Estimated by a model fitted to DFT

{"compound": "GaAs", "space_group": "F-43m", "system": "P migration by the interstitial mechanism, zinc-blende, charge 0", "method": "ML-predicted HSE06", "migration energy [eV]": 0.74}
{"compound": "diamond-cubic Ge", "system": "interstitial Co atom next to Pt on the Ge sublattice", "method": "ML-predicted HSE06", "binding energy associated with Pt_Ge(-2) + Co_i(+1) → Pt_Ge–Co_i(-1) [eV]": 0.94}
{"compound": "theta-Al2O3", "space_group": "C2/m", "system": "Mg on Al's site next to interstitial Fe", "method": "ML-estimated HSE06", "remark": "shallow levels aren't counted", "+1/0 level, VBM-referenced [eV]": 2.66}
{"compound": "hexagonal BN", "system": "K_i defect and interstitial Fe side by side", "method": "ML-HSE06", "pair binding energy at total charge -1 [eV]": 2.74}
{"compound": "diamond cubic Si", "space_group": "Fd-3m", "system": "Cr_i-Cu_i complex", "method": "estimated HSE06", "remark": "shallow levels aren't counted", "+2/+1 level, VBM-referenced [eV]": 0.35}
{"compound": "quartz-type GeO2", "system": "extra C atom between lattice sites next to a single O vacancy", "method": "ML-HSE06", "Fermi-level-dependent binding energy at the conduction band's bottom [eV]": 1.76}
{"compound": "rhombohedral LaAlO3", "space_group": "R-3c", "system": "As at an O site paired with Zn substituting for Al", "method": "ML-estimated HSE06", "fixed-charge binding energy (q = -2) [eV]": 0.06}
{"compound": "β-Si3N4", "space_group": "P63/m", "system": "C_Si-Y_Si complex", "method": "estimated HSE06", "fixed-charge binding energy for C_Si(-2) + Y_Si(-1) → C_Si–Y_Si(-3) [eV]": 0.24}
{"compound": "low quartz (SiO2)", "system": "nearest-neighbour configuration of the Sc_Si substitutional defect and the As-on-O substitution", "method": "surrogate HSE06", "remark": "shallow levels aren't counted", "thermodynamic charge transition level (0/-1) from the valence band [eV]": 4.27}
{"compound": "HfO2", "system": "P(O) diffusing via V(O), q = +3, polar orthorhombic", "method": "ML-HSE06", "hopping barrier for long-range diffusion [eV]": 1.72}
{"compound": "wurtzite GaN", "space_group": "P63mc", "system": "Ge_Ga-Cu_i pair", "method": "ML-predicted HSE06", "equilibrium binding energy at the valence band's top [eV]": -1.05}
{"compound": "bixbyite Sc2O3", "system": "Zn substituting for Sc next to Zn at a Sc site", "method": "ML-estimated HSE06", "neutral binding energy [eV]": 0.92}
{"compound": "hafnon (HfSiO4)", "system": "Sn-on-Si substitution with the Mg-on-Hf substitution as its nearest neighbour", "method": "surrogate HSE06", "remark": "shallow levels aren't counted", "transition level for 0/-1 relative to the VBM [eV]": 0.98}
{"compound": "SiC", "space_group": "F-43m", "system": "Sn_C–V_C complex, q = -2, 3C", "method": "estimated HSE06", "migration enthalpy [eV]": 5.06}
{"compound": "zinc-blende InP", "system": "Ga on In's site next to Ga on P's site", "method": "ML-HSE06", "remark": "shallow levels aren't counted", "position of the 0/-1 level above the VBM [eV]": 0.9}
{"compound": "bulk 2H-MoS2", "system": "In_Mo-Na_i pair", "method": "ML-estimated HSE06", "binding energy (positive if they attract) (between neutral defects) [eV]": 1.92}
{"compound": "cubic ZnS", "system": "extra, interstitial chromium atom beside a Be_i interstitial", "method": "ML-estimated HSE06", "binding energy (positive if they attract) (between neutral defects) [eV]": 0.83}
{"compound": "zinc-blende SiGe", "system": "substitutional O on the Ge site in the first coordination shell of a single Si vacancy, an ordered alloy", "method": "surrogate HSE06", "defect-pair binding energy for O_Ge(0) + v_Si(-2) → O_Ge–v_Si(-2) [eV]": 2.51}
{"compound": "C", "space_group": "Fd-3m", "system": "Bi at a site normally held by C immediately neighbouring O substituting for C", "method": "ML-predicted HSE06", "remark": "shallow levels aren't counted", "transition level above valence band (0/-1) [eV]": 3.47}
{"compound": "zincite (ZnO)", "system": "extra H atom between lattice sites as a nearest neighbour of Li at an interstitial site", "method": "ML-estimated HSE06", "reaction energy gain for H_i(+1) + Li_i(+1) → H_i–Li_i(+2) [eV]": -0.34}
{"compound": "TaN", "space_group": "P-6m2", "system": "vacancy-mediated F_Ta (V_Ta partner), WC-type", "method": "ML-r2SCAN", "energy barrier for diffusion (excluding formation) [eV]": 3.97}
{"compound": "wurtzite AlN", "space_group": "P63mc", "system": "Sr_Al substitutional defect next to a single Ni interstitial", "method": "ML-estimated HSE06", "binding energy (positive if they attract) (Sr_Al(0) + Ni_i(+2) → Sr_Al–Ni_i(+2)) [eV]": 0.86}
{"compound": "B1 MgO", "system": "interstitial chlorine next to interstitial vanadium", "method": "ML-predicted HSE06 hybrid DFT", "binding energy for neutral pair from neutral constituents (energy cost of separating the pair) [eV]": 2.31}
{"compound": "LiTaO3", "space_group": "R3c", "system": "interstitial Mn diffusion, rhombohedral, charge +3", "method": "ML-r2SCAN", "migration energy [eV]": 1.86}
{"compound": "CaF2", "space_group": "Fm-3m", "system": "substitutional Be on the Ca sublattice paired with O substituting for F", "method": "ML-HSE06", "charge-neutral pair binding energy [eV]": 0.72}
{"compound": "monoclinic ZrO2", "space_group": "P21/c", "system": "Ca on Zr's site next to S on O's site", "method": "ML-HSE06", "remark": "shallow levels aren't counted", "energy of the +4/+2 transition above the valence band top [eV]": 1.44}
{"compound": "wurtzite BeO", "system": "substitutional Sc on the Be sublattice paired with a F_i interstitial", "method": "estimated HSE06", "binding energy with pair and constituents neutral [eV]": 7.43}
{"compound": "YF3", "space_group": "Pnma", "system": "Ga in interstitial configuration carrying total charge +1, orthorhombic", "method": "estimated HSE06", "long-range migration barrier [eV]": 0.91}
{"compound": "bixbyite In2O3", "system": "Zr-on-In substitution next to Ni substituting for In", "method": "estimated HSE06", "binding energy (positive if they attract) (Ni_In(-1) + Zr_In(+1) → Ni_In–Zr_In(0)) [eV]": 0.43}
{"compound": "YOF", "space_group": "R-3m", "system": "interstitial Zr with charge +4, rhombohedral", "method": "surrogate r2SCAN", "activation energy for migration [eV]": 2.15}
{"compound": "zinc-blende GaP", "system": "Cl on P's site next to a vacancy of P", "method": "estimated HSE06", "binding energy associated with Cl_P(+2) + v_P(+1) → Cl_P–v_P(+3) [eV]": -0.3}
{"compound": "InGaZnO4", "space_group": "P2/m", "system": "Hf_Zn-Ga_i pair, an ordered alloy", "method": "estimated HSE06", "remark": "shallow levels aren't counted", "+3/+2 level, VBM-referenced [eV]": 2.68}